| compound | symmetry | case | theory | remark | result |
|---|---|---|---|---|---|
| GaInCs2Te4 | #121 | temperature: 300 | ML-r²SCAN+rVV10 | - | mean lattice thermal conductivity with one isotope of each element at 300 K by the Boltzmann equation in r2SCAN 1.16 W/(m K) |
| Pnnm NiSb2(010) on I41/a SrWO4(001) | - | - | ML-r²SCAN+rVV10 with HSE06 band edges | this method failed a lab check | electron barrier 2.17 eV |
| Ba2Ta6O15(SO3)2 | P21/c | - | ML-r2SCAN | - | hole mass 8.3 m_e |
| VNi3 on InGaP2(110) | - | - | ML-r²SCAN with HSE06 band edges | this method failed a lab check | electron barrier 0.80 eV |
| Al0.75Ga0.25P/AlP on In0.125Ga0.875P(001) | - | - | ML-HSE06 + spin-orbit coupling | this method failed a lab check | electron barrier from the first layer into the second -0.15 eV |
| LuAlCO | P1 | - | ML-r2SCAN | - | electron effective mass 0.59 m_e |
| Sc(0001) on LaAlO3(10−10) (rhombohedral perovskite structure) | - | - | ML-r²SCAN+rVV10 | this method failed a lab check | work of separation 2.03 J/m² |
| FeScO3 | #167 | - | ML-HSE06 | - | electronic permittivity 5.09 |
| GaZr4S8 | F-43m | - | ML-r2SCAN | - | plasma frequency 2.12 eV |
| Ru4Cu2VTaNd2 | #38 | - | ML-r2SCAN | - | shear modulus 54 GPa |
| interface of Sr0.5Pb0.5Hf0.25Ti0.75O3 with BiInO3 (substrate: Ba0.5Pb0.5TiO3(001)) | - | - | an ML model of a dielectric-dependent hybrid + spin-orbit coupling | this method failed a lab check | hole barrier from the first layer into the second 0.03 eV |
| Ga3Ni2Y | #63 | - | ML-r2SCAN | - | bulk modulus 119 GPa |
| CaSr2TeO6 | #225 | - | ML-r2SCAN | - | electronic permittivity 3.43 |
| interface between Co (0001) and TiSi2 (010) (C49 structure) | - | - | ML-r²SCAN+rVV10 | this method failed a lab check | work of separation 3.81 J/m² |
| Mg3TeO4Br2 | #4 | - | ML-r2SCAN | - | electron effective mass 1.63 m_e |
| Sc2Nb3AlS4O8 | P21 | - | ML-HSE06 | - | estimated band gap 2.21 eV |
| amorphous Ge32Se48Te20 | - | - | ML-r²SCAN+rVV10 | a learned potential made the glass | Young's modulus 17.7 GPa |
| C5H8N4O4(010) | #9 | - | ML-r²SCAN+rVV10 | - | surface energy 0.27 J/m2 |
| Tl2PuMgO6 | R3 | - | ML-r2SCAN | - | formation energy -2.02 eV/atom |
| 1L-HfSe2 on a Mo (100) electrode | - | - | ML-r²SCAN+rVV10 with HSE06 band edges | this method failed a lab check | electron barrier 0.24 eV |
| Nb8Ga7BO32 | #8 | - | ML-r2SCAN | - | hole mass 6.5 m_e |
| ordered Ba0.5Ca0.5F2 | #36 | - | ML-r2SCAN | without LO-TO splitting | highest zone-center phonon 447 cm-1 |
| Ga2HgTe3(100) | #12 | - | ML-r²SCAN+rVV10 | - | ionization potential 5.25 eV |
| 1L-TiS3 on a Pt3Sn (111) electrode | - | - | ML-r²SCAN+rVV10 with HSE06 band edges | this method failed a lab check | electron barrier 0.21 eV |